Predictions of a model fitted to DFT for possibly hypothetical materials

Q: What does ML-r²SCAN+rVV10 give for K2CuCl4 (space group I-42m)?
A: The mean electron mass is 10 m_e.

Task: estimate the ML-r2SCAN result for Rb4Na2CrInH12 (space group Fm-3m, #225).
Answer: mean electron mass 0.7 m_e

Task: estimate the ML-r²SCAN+rVV10 result for Sc3Cr2IrSe6S3 (space group P3, #143).
Answer: mean electron mass 2.3 m_e

Task: estimate the ML-r²SCAN+U result for Rb6Cd3Fe21O37 (space group P-1).
Answer: mean electron mass 7 m_e

Task: estimate the ML-r2SCAN result for LaLuCu4Ni4Au4O32 (space group P21/c, #14).
Answer: mean electron mass 4 m_e

Q: What does ML-r²SCAN+rVV10 give for K12La8Tm3BiS24 (space group Pmma, #51)?
A: The mean electron mass is 1.0 m_e.

Q: What does ML-r²SCAN+U+rVV10 give for TlScVCl6 (space group P-31c, #163)?
A: The mean electron mass is 7 m_e.

Task: estimate the ML-r2SCAN result for Ba5Ca2Be2H12F6 (space group P-1, #2).
Answer: mean electron mass 1.4 m_e